Surrogate-model predictions

[ML-estimated r²SCAN+rVV10] orthorhombic Y4C5(100)/cubic LaCd(110): work of separation W_sep = 1.44 J m-2
[ML-estimated r²SCAN+rVV10] orthorhombic PtSi(011)/cubic YSb(100): work of separation W_sep = 1.35 J m-2
[ML-estimated r²SCAN+rVV10] tetragonal MoSi2(110)/orthorhombic ZrGeTe4(010) (remark: this method failed a lab check: work of separation): work of separation W_sep = 0.8 J m-2
[ML-estimated r²SCAN+rVV10] hexagonal LaCu2(10-11)/tetragonal LaOCl(001) (remark: this method failed a lab check: work of separation): work of separation W_sep = 0.5 J m-2
[ML-estimated r²SCAN+rVV10] tetragonal Cu2HgGeS4(110)/cubic NaCl(100): work of separation W_sep = 0.25 J m-2
[ML-estimated r²SCAN+rVV10] orthorhombic TlI(010)/orthorhombic BaH2(011): work of separation W_sep = 0.57 J m-2
[ML-estimated r²SCAN+rVV10] cubic Sc3InN(110)/NaCl-type ThGe(100): work of separation W_sep = 1.7 J m-2
[ML-estimated r²SCAN+rVV10] cubic MgAg(100)/monoclinic HfO2(11-1) (remark: this method failed a lab check: work of separation): work of separation W_sep = 1.25 J m-2
[ML-estimated r²SCAN+rVV10] hcp Os(0001)/monoclinic HfSe3(001) (remark: this method failed a lab check: work of separation): work of separation W_sep = 1.42 J m-2
[ML-estimated r²SCAN+rVV10] enargite Cu3AsS4(010)/δ-ZnCl2(100): work of separation W_sep = 0.64 J m-2
[ML-estimated r²SCAN+rVV10] α-V3S(100)/tetragonal CaO2(001) (remark: this method failed a lab check: work of separation): work of separation W_sep = 6.67 J m-2
[ML-estimated r²SCAN+rVV10] I41/a SrMoO4(101) on I4/mmm Bi2O2Se(112): work of separation W_sep = 0.74 J m-2